Predictions of a model fitted to DFT for materials that may not exist (not calculations).

Formula; Space group; Theory; Maximum ρλ over the transport axes [×10⁻¹⁶ Ω m²]
Yb8C3OSe3; P2; ML-r2SCAN; 178